Surrogate-model predictions

Compound & Functional & Remark & Work per unit area to separate the interface into two free surfaces [J/m2] \\
\hline
A15 W(111)/orthorhombic WTe$_2$(001) stack & ML-r²SCAN+rVV10 & - & 2.1 \\
antifluorite Ir$_2$P(110)/tetragonal CuBSe$_2$(101) stack & ML-r²SCAN+rVV10 & this method failed a lab check: work of separation & 2 \\
orthorhombic Pd$_3$Te$_2$(021)/tetragonal LaCuOS(001) stack & ML-r²SCAN+rVV10 & this method failed a lab check: work of separation & 1.3 \\
CsCl-type TiTc(111)/orthorhombic GeS(100) stack & ML-r²SCAN+rVV10 & this method failed a lab check: work of separation & 3.6 \\
CsCl-type ErMg(100)/cubic SrTl(110) stack & ML-r²SCAN+rVV10 & - & 1.6 \\
tetragonal Hf$_3$Si$_2$(110)/orthorhombic BaI$_2$(101) stack & ML-r²SCAN+rVV10 & this method failed a lab check: work of separation & 1 \\
tetragonal WSi$_2$(001)/orthorhombic AlTaO$_4$(010) stack & ML-r²SCAN+rVV10 & this method failed a lab check: work of separation & 1.9 \\
orthorhombic BaCeO$_3$(001)/cubic Mg$_2$Ge(110) stack & ML-r²SCAN+rVV10 & - & 1.7 \\
rhombohedral Y$_2$C(10-14)/body-centered cubic Mo(110) stack & ML-r²SCAN+rVV10 & - & 2.9 \\
orthorhombic Bi$_2$GeO$_5$(110)/cubic TlBr(100) stack & ML-r²SCAN+rVV10 & - & 0.4 \\
tetragonal Hf$_2$Ge(112)/hexagonal BeO(0001)A stack & ML-r²SCAN+rVV10 & this method failed a lab check: work of separation & 2.4 \\
hexagonal K$_3$Sb(0001)/chalcopyrite MgGeP$_2$(100) stack & ML-r²SCAN+rVV10 & - & 0.9 \\